Task: estimate the ML-DFT (r2SCAN) result for Ta90Zr44Al (No. 65).
Answer: magnetization M 0.000 μB per atom

Task: estimate the ML-DFT (r2SCAN) result for AlRuCa (No. 129).
Answer: lowest bare plasma energy over all polarisations 2.46 eV